Neural-network predictions for materials that may not exist (not first-principles results)

ML-r2SCAN predicts that Sr₂Nb₂O₅N (P4/mmm, no. 123) (remark: probably metallic, and in good metals electrons carry most of the heat) has an amorphous limit of the lattice thermal conductivity of 1.62 W/m·K.
ML-r2SCAN predicts that ZrNiVP₂ (P4/nmm, no. 129) (remark: probably metallic, and in good metals electrons carry most of the heat) has an amorphous limit of the lattice thermal conductivity of 1.42 W/m·K.
ML-r2SCAN predicts that BaSr₆Bi₂ (C2/m, no. 12) (remark: probably metallic, and in good metals electrons carry most of the heat) has an amorphous limit of the lattice thermal conductivity of 0.244 W/m·K.
ML-r2SCAN predicts that Cd₈Co₃Ag₃Te₂S₁₈ (P1, no. 1) has an amorphous limit of the lattice thermal conductivity of 0.505 W/m·K.